{"compound": "monoclinic LiNiH₂", "space_group": "C2/m, monoclinic", "system": "neutral H vacancy, H-rich", "method": "ML-r2SCAN+U", "formation energy [eV]": 0.88}
{"compound": "hexagonal DyMn₆Si₆", "space_group": "P6/mmm, hexagonal", "system": "neutral Dy vacancy, Dy-rich", "method": "ML-r2SCAN meta-GGA", "formation energy [eV]": 4.19}
{"compound": "Ta2AlZr2N3", "space_group": "P63/mmc", "system": "neutral Al vacancy, Al-rich", "method": "ML-r2SCAN meta-GGA", "formation energy [eV]": 2.47}
{"compound": "trigonal SrCo₂Sb₂", "space_group": "P3̄m1, trigonal", "system": "neutral Sb vacancy, Sb-rich", "method": "ML-r2SCAN+rVV10", "formation energy [eV]": 2.83}
{"compound": "Nb3As3N", "space_group": "Fd-3m", "system": "neutral N vacancy, N-rich", "method": "ML-r2SCAN meta-GGA", "formation energy [eV]": 2.38}
{"compound": "rhombohedral ordered CdTe₀.₈S₀.₂", "space_group": "R3m, rhombohedral", "system": "neutral Cd vacancy, Cd-rich", "method": "ML-r2SCAN+rVV10", "formation energy [eV]": 2.50}
{"compound": "YIn5N6", "space_group": "C2/m", "system": "neutral In vacancy, In-rich", "method": "ML-r2SCAN meta-GGA", "formation energy [eV]": 4.44}
{"compound": "rhombohedral Cu₄Ir₃Ga", "space_group": "R3̄m, rhombohedral", "system": "neutral Ir vacancy, Ir-rich", "method": "ML-r2SCAN meta-GGA", "formation energy [eV]": 0.39}